ML-DFT-r2SCAN predicts that Hf6Th4In2Sb3N5 (P63/mmc, hexagonal) has a bulk resistivity at room temperature of 50 μΩ·cm. ML-DFT-r2SCAN gives Sc2GaN (R-3m, rhombohedral) a bulk resistivity at room temperature of 32.3 μΩ·cm. ML-DFT-PBEsol gives Mo3B (Pnma, orthorhombic) a bulk resistivity at room temperature of 61 μΩ·cm. ML-PBEsol with spin–orbit coupling predicts that Y9In3Se2S7 (P-1, triclinic) has a bulk resistivity at room temperature of 55 μΩ·cm. ML-DFT-PBEsol predicts that ZrAc4N6 (Cmcm, orthorhombic) has a bulk resistivity at room temperature of 127 μΩ·cm. ML-DFT-r2SCAN predicts that Nb6ZnC3Sb2 (Cmcm, orthorhombic) has a bulk resistivity at room temperature of 55 μΩ·cm. ML-DFT-r2SCAN predicts that Y3Si5 (C2/m, monoclinic) has a bulk resistivity at room temperature of 56 μΩ·cm. ML-DFT-r2SCAN gives Hf2CAs (R3m) a bulk resistivity at room temperature of 28.5 μΩ·cm. ML-DFT-r2SCAN predicts that Y2Ga3Cu2AgAu2 (Cmcm, orthorhombic) has a bulk resistivity at room temperature of 25.6 μΩ·cm. ML-DFT-r2SCAN gives FeZn5 (P6322) a bulk resistivity at room temperature of 20.9 μΩ·cm. ML-DFT-PBEsol gives ThNiSi (P63/mmc) a bulk resistivity at room temperature of 51 μΩ·cm. ML-PBEsol with spin–orbit coupling gives DyPt3B (P4mm, tetragonal) a bulk resistivity at room temperature of 10.1 μΩ·cm. ML-DFT-r2SCAN predicts that Zr2SnGeRu2 (Pnma, orthorhombic) has a bulk resistivity at room temperature of 91 μΩ·cm. ML-DFT-r2SCAN predicts that CsPb12 (I4/mmm, tetragonal) has a bulk resistivity at room temperature of 109 μΩ·cm. ML-DFT-r2SCAN gives CrIr7 (Fm-3m, cubic) a bulk resistivity at room temperature of 8.1 μΩ·cm. ML-DFT-r2SCAN predicts that ErCoIn5 (P4/mmm, tetragonal) has a bulk resistivity at room temperature of 13.6 μΩ·cm. ML-DFT-r2SCAN gives Li3Zn2 (R-3m) a bulk resistivity at room temperature of 10.7 μΩ·cm. ML-DFT-r2SCAN predicts that YNi2Pt3 (P6/mmm, hexagonal) has a bulk resistivity at room temperature of 21.7 μΩ·cm. ML-DFT-r2SCAN gives Pr8AlIn3Pt8 (Amm2, orthorhombic) a bulk resistivity at room temperature of 85 μΩ·cm. ML-DFT-r2SCAN predicts that YNiIrSi2 (P21/m, monoclinic) has a bulk resistivity at room temperature of 25.7 μΩ·cm. ML-DFT-r2SCAN gives Sc2SbSe (R-3m, rhombohedral) a bulk resistivity at room temperature of 30.0 μΩ·cm. ML-DFT-r2SCAN predicts that Nd2Er3S6 (C2/m) has a bulk resistivity at room temperature of 25.3 μΩ·cm. ML-DFT-r2SCAN gives MoZnSb2 (I4/mmm) a bulk resistivity at room temperature of 50 μΩ·cm. ML-DFT-r2SCAN predicts that TiTaAlC (P63mc) has a bulk resistivity at room temperature of 16.4 μΩ·cm.